# Learned estimates of DFT results for possibly hypothetical materials

Within ML-r2SCAN+D3, Ga–Ge–Se–S glass (14 at.% Ga, 32 at.% Ge, 18 at.% Se and 36 at.% S) (remark: a learned potential made the glass) is found to have a predicted band gap excluding tail states of 1.81 eV.
Within ML-r²SCAN, SiAlON glass (28.2 at.% Si, 11 at.% Al, 36.5 at.% O and 24.3 at.% N) (remark: a learned potential made the glass) is found to have a predicted band gap (tail states included) of 3.65 eV.
amorphous Al42Mg32Si26 oxide was studied in ML-HSE06 (remark: a learned potential made the glass), where its predicted band gap (tail states included) equals 5.20 eV.
amorphous Si56Ta34Mg10 oxynitride with 40% N was studied in ML-HSE06 (remark: a learned potential made the glass), where its predicted band gap (tail states included) equals 3.35 eV.